{"compound": "As22Te63Se15 glass", "method": "ML-r²SCAN+rVV10", "remark": "a learned potential made the glass", "ΔE_f [eV/atom]": 0.10}
{"compound": "amorphous Mo72Ni15Si6Co7", "method": "ML-DFT (r2SCAN)", "remark": "a learned potential made the glass", "ΔE_f [eV/atom]": 0.18}
{"compound": "amorphous Si65Mg23Nb12 oxynitride with 46% N", "method": "ML-r²SCAN+rVV10", "remark": "a learned potential made the glass", "ΔE_f [eV/atom]": -2.06}
{"compound": "Ni23Si77 glass (density 1.945 g/cm³)", "method": "ML-r²SCAN+rVV10", "remark": "a learned potential made the glass", "ΔE_f [eV/atom]": 0.16}
{"compound": "66.7CaO·18.4TiO2·8Ta2O5·6.9Nb2O5 glass", "method": "ML-r²SCAN+rVV10", "remark": "a learned potential made the glass", "ΔE_f [eV/atom]": -3.25}
{"compound": "amorphous Si61Al30La9 oxynitride with 41% N", "method": "ML-r²SCAN+rVV10", "remark": "a learned potential made the glass", "ΔE_f [eV/atom]": -2.28}
{"compound": "La0.62Ba0.26Hf0.12O0.776N0.436 glass", "method": "ML-r²SCAN+rVV10", "remark": "a learned potential made the glass", "ΔE_f [eV/atom]": -2.65}
{"compound": "Al0.78B0.22O0.614N0.59 glass", "method": "ML-r²SCAN+rVV10", "remark": "a learned potential made the glass", "ΔE_f [eV/atom]": -2.13}
{"compound": "amorphous Zr86Hf5Ta5Mg4 oxide", "method": "ML-r²SCAN+rVV10", "remark": "a learned potential made the glass", "ΔE_f [eV/atom]": -3.62}
{"compound": "glassy Fe76B15P9", "method": "ML-DFT (r2SCAN)", "remark": "a learned potential made the glass", "ΔE_f [eV/atom]": -0.04}
{"compound": "43.9Ta2O5·36SiO2·20.1SrO glass", "method": "ML-r²SCAN+rVV10", "remark": "a learned potential made the glass", "ΔE_f [eV/atom]": -3.08}
{"compound": "53.4HfO2·41.9ZrO2·4.7La2O3 glass", "method": "ML-r²SCAN+rVV10", "remark": "a learned potential made the glass", "ΔE_f [eV/atom]": -3.72}
{"compound": "amorphous Sc62Hf27Sn11 oxide", "method": "ML-r²SCAN+rVV10", "remark": "a learned potential made the glass", "ΔE_f [eV/atom]": -3.54}
{"compound": "amorphous Hf69Si14Nb9Al8 oxide", "method": "ML-r²SCAN+rVV10", "remark": "a learned potential made the glass", "ΔE_f [eV/atom]": -3.49}
{"compound": "26.4In2O3·40ZnO·16.4Ga2O3·17.1SnO2 glass", "method": "ML-r²SCAN+rVV10", "remark": "a learned potential made the glass", "ΔE_f [eV/atom]": -1.78}
{"compound": "amorphous Si79Y16B5 oxynitride with 65% N", "method": "ML-r²SCAN+rVV10", "remark": "a learned potential made the glass", "ΔE_f [eV/atom]": -1.80}
{"compound": "61.7La2O3·25.2Al2O3·13.1ZrO2 glass", "method": "ML-r²SCAN+rVV10", "remark": "a learned potential made the glass", "ΔE_f [eV/atom]": -3.60}
{"compound": "In17Ge15Se68 glass", "method": "ML-r²SCAN+rVV10", "remark": "a learned potential made the glass", "ΔE_f [eV/atom]": -0.31}
{"compound": "glassy Fe64W13B23", "method": "ML-DFT (r2SCAN)", "remark": "a learned potential made the glass", "ΔE_f [eV/atom]": 0.09}
{"compound": "amorphous Si79Cu21", "method": "ML-DFT (r2SCAN)", "remark": "a learned potential made the glass", "ΔE_f [eV/atom]": 0.27}
{"compound": "79Ta2O5·16Y2O3·5B2O3 glass", "method": "ML-r²SCAN+rVV10", "remark": "a learned potential made the glass", "ΔE_f [eV/atom]": -3.13}
{"compound": "41.7La2O3·32.2Ta2O5·26.1TiO2 glass", "method": "ML-r²SCAN+rVV10", "remark": "a learned potential made the glass", "ΔE_f [eV/atom]": -3.49}
{"compound": "58B2O3·21Al2O3·21La2O3 glass", "method": "ML-r²SCAN+rVV10", "remark": "a learned potential made the glass", "ΔE_f [eV/atom]": -3.00}
{"compound": "47.1Na2O·52.9BaO glass", "method": "ML-r²SCAN+rVV10", "remark": "a learned potential made the glass", "ΔE_f [eV/atom]": -2.01}